ML estimates for materials that may not exist (not simulated directly):

ML-DFT (r2SCAN) run on BiCuSc₄O₈ (space group R3m) finished: hole mass = 7.3 m_e
ML-r2SCAN+rVV10 run on C₄H₇I₂NO₂ (space group Cc) finished: hole mass = 3.4 m_e
ML-HSE06 + spin-orbit coupling run on Sr₃GeTe₂S₃ (space group Ibam) finished: hole mass = 0.56 m_e
ML-DFT (r2SCAN) run on zinc rhodium oxide (space group Pnma) finished: hole mass = 4.7 m_e
ML-r2SCAN+rVV10 run on Mg₁₂AlZn₃AsS₁₉ (space group P222) finished: hole mass = 2.31 m_e
ML-r2SCAN+rVV10 run on CsMgRhCl₆ (space group P312) finished: hole mass = 11.3 m_e
ML-r2SCAN+rVV10 run on C₆H₈Li₂S₄ (space group P1̄) finished: hole mass = 4.2 m_e
ML-r2SCAN+rVV10 run on BaNa₂SnMoSe₆S (space group P1) finished: hole mass = 1.63 m_e
ML-DFT (r2SCAN) run on Cs₂Rb₃PuO₆ (space group C2/m) finished: hole mass = 4.5 m_e
ML-DFT (r2SCAN) run on Rb₂MnB₉Se₉ (space group P1̄) finished: hole mass = 3.8 m_e
ML-r2SCAN+rVV10 run on AgFe₂AlTe₄ (space group P4₁2₁2) finished: hole mass = 2.39 m_e
ML-DFT (r2SCAN) run on NdAl3(BO3)4 (space group C2) finished: hole mass = 6.8 m_e
ML-DFT (r2SCAN) run on CaZnZr₂N₄ (space group Cmcm) finished: hole mass = 0.89 m_e
ML-DFT (r2SCAN) run on YNb3Bi2O12 (space group F23) finished: hole mass = 3.7 m_e
ML-DFT (r2SCAN) run on Sr₂(CN₂)Br₂ (space group C2/m) finished: hole mass = 3.3 m_e
ML-DFT (r2SCAN) run on Rb₄HfZrSi₄O₁₄ (space group P1̄) finished: hole mass = 7.9 m_e